Learned estimates of DFT results for materials that may not exist (not first-principles results)

Calculations on MnS2 in #205 with ML-r²SCAN yield an energy offset of the next same-spin conduction band of 0.02 eV.
Calculations on K2Ni2Si2O7 in #193 with ML-r2SCAN+U yield an energy offset of the next same-spin conduction band of 0.01 eV.
With ML-r2SCAN+rVV10, we obtain for RbPuCl5 in #15 an energy offset of the next same-spin conduction band of 0.03 eV.
Calculations on LuCrO4 in I4122 with ML-r2SCAN+U yield an energy offset of the next same-spin conduction band of 0.09 eV.